Learned estimates of DFT results for known or invented materials (not first-principles results).

According to ML-DFT-r2SCAN, Zr2AsPt5Se6 (space group P21/m) has a C<sub>13</sub> of 75 GPa. At the ML-r²SCAN+U level, Cu<sub>7</sub>(NbO<sub>4</sub>)<sub>6</sub> (space group P1, no. 1) shows a κ<sub>L</sub>,min of 1.42 W/m-K. According to ML-r²SCAN+rVV10, NiAl(110) on WB(112) (α-MoB structure) (remark: this method failed a lab check) has an adhesion work (no more than twice the surface energy of the metal) of 3.50 J m⁻². At the ML-DFT-r2SCAN level, thorium dioxide (ThO<sub>2</sub>) (space group Fmmm, no. 69) shows a magnetic moment of 0.000 μB per atom. At the ML-r²SCAN+U level, MnAl2TeO8 (space group Cmmm) shows an inverse volume compressibility of 221 GPa. According to ML-r²SCAN+rVV10 shifted to the HSE06 gap, Cs2CeS3 (space group Cmcm) has an index of refraction for c-polarized light (589 nm) of 2.60. At the ML-DFT-r2SCAN level, Ra<sub>2</sub>AgRuO<sub>6</sub> (radium silver ruthenium oxide) (space group Pmmn, no. 59) shows a magnetic moment of 0.001 μB per atom. According to ML-DFT-r2SCAN, HoRh4V2 (space group P42/mnm) has a reflectance (λ = 650 nm) of 62.9 %.